| formula | functional | remark | electron barrier [eV] |
|---|---|---|---|
| a-Ti0.6Ta0.4O2.2 on a ML MoSe2 substrate | ML-r2SCAN with hybrid band edges | a learned potential made the glass; this method failed a lab check | 0.3 |